Values estimated by a neural network for real and hypothetical materials (not first-principles results):

amorphous boron titanium aluminum tantalum oxide (Ti/(B+Ti+Al+Ta) = 0.28, Al/(B+Ti+Al+Ta) = 0.19, Ta/(B+Ti+Al+Ta) = 0.07) was studied in ML-r²SCAN+rVV10 (remark: a learned potential made the glass), where its density equals 3.23 g/cm³.
Within ML-r²SCAN+rVV10, amorphous gallium tantalum oxide (Ga0.8Ta0.2O1.7) (remark: a learned potential made the glass) is found to have a density of 5.90 g/cm³.
amorphous HfLaZrSiON (16.63 at.% Hf, 15.84 at.% La, 6.34 at.% Zr, 0.79 at.% Si, 38.66 at.% O and 21.74 at.% N) was studied in ML-r²SCAN+rVV10 (remark: a learned potential made the glass), where its density equals 7.43 g/cm³.
amorphous Se-S-Ge (24 at.% S and 17 at.% Ge, balance Se) was studied in ML-r²SCAN+rVV10 (remark: a learned potential made the glass), where its density equals 3.67 g/cm³.
Within ML-r²SCAN+rVV10, amorphous Se-Te-As (45 at.% Te and 7 at.% As, balance Se) (remark: a learned potential made the glass) is found to have a density of 5.08 g/cm³.
amorphous silicon aluminum boron phosphorus oxide (Al/(Si+Al+B+P) = 0.32, B/(Si+Al+B+P) = 0.25, P/(Si+Al+B+P) = 0.09) was studied in ML-r²SCAN+rVV10 (remark: a learned potential made the glass), where its density equals 2.29 g/cm³.
Within ML-r²SCAN+rVV10, amorphous Sc43Mg34W23 oxynitride with 47% N (remark: a learned potential made the glass) is found to have a density of 4.90 g/cm³.
Within ML-r²SCAN+rVV10, amorphous Hf76Si19Mg5 oxide (remark: a learned potential made the glass) is found to have a density of 7.89 g/cm³.